Properties predicted by machine learning for known or invented materials (not simulated directly):

Q: What does ML-r2SCAN give for amorphous Al49Ge31La20 oxide (remark: a learned potential made the glass)?
A: The εs is 11.5.

Q: What does ML-HSE06 give for YTaN2 in P6_3/mmc, hexagonal?
A: The predicted bandgap energy is 0.17 eV.

Task: estimate the ML-HSE06 result for the Mg2SiO4(110) surface in I-42d, tetragonal (from the bulk band edges).
Answer: valence band maximum below the vacuum level 9.32 eV

Q: What does ML-r2SCAN+rVV10 give for TiN(001)/rutile-structured SnO2(110) (remark: this method failed a lab check)?
A: The work of separation (WoS) is 1.74 J/m^2.